## Cu2ZnSiSe4 [Pmn21], Cr on Zn's site
ML-HSE06 results
remark: further charges may be stable
E(0/1-) - E_VBM: 1.23 eV

## Ag3SSe3V [#160], N substituting for S (N_S)
ML-r2SCAN+rVV10 with HSE06 band edges results
remark: further charges may be stable
E(0/1-) - E_VBM: 0.30 eV

## AsCdInTe [#160]
ML-r2SCAN results
electrical resistivity at 300 K: 40.0 micro-ohm cm

## La2NiSe2S2 [I4/mmm]
ML-r2SCAN results
direction-averaged phonon thermal conductivity of the isotopically pure crystal at 300 K from the Boltzmann transport equation with r2SCAN: 2.31 W/mK

## 75.9SiO2–11.5Ga2O3–9.2ZnO–3.4Ta2O5 glass (mol%)
ML-r2SCAN+rVV10 results
remark: a learned potential made the glass
mass per unit volume: 3.13 g/cm^3

## LiPd (10-11) on XeIF7 (001)
ML-r2SCAN+rVV10 results
remark: this method failed a lab check
W_sep: 3.91 J m⁻²

## Sc-Mn-Mo-Pt compound Sc2MnMoPt9 [#123], (001)-oriented surface
ML-r2SCAN results
work function: 4.40 eV

## ZnCd2Se3 (zinc cadmium selenide) [#44], Cd self-interstitial (Cd_i)
ML-HSE06 results
remark: further charges may be stable
E(1+/0) - E_VBM: 1.71 eV

## Ba3WO6 (barium tungsten oxide) [#14]
ML-r2SCAN+U results
estimated band-gap energy: 3.40 eV

## GaAs (gallium arsenide) [#186], N substituting for As (N_As), growth conditions giving the lowest defect formation energy
ML-r2SCAN+rVV10 with HSE06 band edges results
remark: further charges may be stable
defect formation enthalpy with the Fermi energy at midgap: 1.60 eV

## Mg6VO8 (magnesium vanadium oxide) [#225], T = 300 K
ML-r2SCAN results
lattice thermal conductivity κl in the absence of isotopic disorder: 12.7 W/mK

## AlGaAg4Ge2 [P4/nmm]
ML-r2SCAN results
rigidity modulus: 18.2 GPa